Estimates, from a fitted model

# ML-estimated Debye temperature θ_D [K]; ML-estimated shear modulus [GPa]; ML-estimated incompressibility [GPa]; ML-estimated thermal conductivity k [W/(m K)]; ML-estimated temperature of fusion [kelvin]
BiRuSc: 250 48.4 113 6.5 1591
Pd3LaP: 230 38.5 118 13.3 1494
MnSiH6N10: 380 13.6 28.6 2.56 568
PbPd2La: 170 21.3 80 9.9 1423
Ba3Ge5N6S4: 310 35.0 66 3.55 1412
IrSc2Ge8 (P4/mmm, no. 123): 330 58 101 11.4 1212
Au2WO: 200 45.9 176 13.7 1495
YbSiO3: 450 59 116 4.25 1952
SrAsRuO: 290 45.3 93 3.82 1633
NaGaSi: 300 22.5 38.4 4.18 896
NdBe13: 900 120 113 45.6 1973
HfRbFe4As4: 260 34.8 63 2.77 1512
AlTe: 200 15.0 27.9 7.9 1198
ReTb3O8: 400 73 152 1.99 2074
Ga0.71Pt0.29Y2: 250 29.6 62 1.60 1496
Cu9LaY2: 260 30.7 87 20.3 1194
SnSr2Y (Fm-3m, no. 225): 210 20.2 32.8 1.05 1562
Ir3Re7: 430 213 367 49.1 2963
NaVSO6: 400 25.1 40.9 2.72 837
SnSiAg2: 210 27.3 78 37.4 750
Au2NiCo: 240 47.4 172 41.4 1288
CeAuRu: 170 32.9 116 5.3 1484
AlNb3C2: 590 134 211 16.0 2463
Mn2AlO: 490 75 118 13.0 1608
TmLaS7: 270 25.3 49.6 1.41 1280
O0.1S0.9: 190 6.2 9.5 1.65 350
Er4InGe4Ru2: 270 54 104 3.99 1709
F2: 160 3.52 4.01 2.33 78.0
HfZnNd2O6: 400 72 158 2.47 2160
Li0.8Na0.2Te2O6 (Fd-3m): 400 51 92 3.52 1158
Sr6Nd2Al4Si6O27: 590 76 137 2.40 1951
Na2OSb2V2: 230 25.6 49.3 2.52 1255